# Surrogate-model predictions for real and hypothetical materials (not first-principles results)

Calculations on Mo on InGaP2(110) with ML-DFT (r2SCAN) yield an interfacial energy σ of 0.98 J/m^2.
Calculations on the VSn$_2$/β-Ga$_2$O$_3$(010) metal-semiconductor junction with ML-DFT (r2SCAN) yield an interfacial energy σ of 1.00 J/m^2.
With ML-DFT (r2SCAN), we obtain for the ScNiSi/cadmium sulfide (0001) metal-semiconductor junction an interfacial energy σ of -0.81 J/m^2.
With ML-DFT (r2SCAN), we obtain for ScRu on Cd2SeTe(001) an interfacial energy σ of -0.67 J/m^2.